Surrogate-model predictions

cubic GeTe (110)/trigonal TiS2 (0001) interface by ML-predicted r2SCAN+rVV10 => work of separation 0.4 J/m2
tetragonal TiAl (001)/rhombohedral Y2C (0001) interface by ML-predicted r2SCAN+rVV10 => work of separation 2.8 J/m2
P63/mcm Mn5Ge3(10-10) on Pnma CoB(001) by ML-predicted r2SCAN+rVV10 => work of separation 3.3 J/m2
hexagonal ZnS (10-10) [4H polytype]/orthorhombic Rb2PtS2 (011) interface by ML-predicted r2SCAN+rVV10 => work of separation 0.6 J/m2
rhombohedral SrZrN2 (10-14)/tetragonal Y2Ge2O7 (001) interface by ML-predicted r2SCAN+rVV10 => work of separation 1.4 J/m2
Bi (0001) on C49-type ZrSi2 (001) by ML-predicted r2SCAN+rVV10 (remark: this method has passed no lab check, and failed one on pairs that react) => work of separation 0.8 J/m2
hexagonal CaP (10-10)/orthorhombic LaFeO3 (100) interface by ML-predicted r2SCAN+rVV10 => work of separation 1.5 J/m2
hexagonal Hf5Ge3 (10-10)/cubic ZnS (110) interface by ML-predicted r2SCAN+rVV10 (remark: this method failed a lab check: work of separation) => work of separation 2.4 J/m2
α-W (100)/tetragonal PtS (101) interface by ML-predicted r2SCAN+rVV10 (remark: this method failed a lab check: work of separation) => work of separation 3.9 J/m2
Pm-3n Mo3Si(111) on Fm-3m Al(111) by ML-predicted r2SCAN+rVV10 => work of separation 3.9 J/m2
P6/mmm ThNi2(10-10) on P6/mmm YCo5(11-21) by ML-predicted r2SCAN+rVV10 => work of separation 3.9 J/m2
trigonal Ti2O (10-10)/scheelite CaWO4 (101) interface by ML-predicted r2SCAN+rVV10 (remark: this method failed a lab check: work of separation) => work of separation 1.7 J/m2
cubic Yb (111)/rhombohedral Sb2Te2Se (0001) interface by ML-predicted r2SCAN+rVV10 (remark: this method failed a lab check: work of separation) => work of separation 1.7 J/m2
orthorhombic PtGe2 (110)/cubic CdTe (100) interface by ML-predicted r2SCAN+rVV10 (remark: this method failed a lab check: work of separation) => work of separation 0.5 J/m2
Cmcm Pd3Te2(010) on P-4m2 AlInP2(100) [zincblende (110)] by ML-predicted r2SCAN+rVV10 (remark: this method failed a lab check: work of separation) => work of separation 1.4 J/m2
I4/mcm Co2B(101) on P42/mnm ZnF2(100) by ML-predicted r2SCAN+rVV10 (remark: this method failed a lab check: work of separation) => work of separation 1 J/m2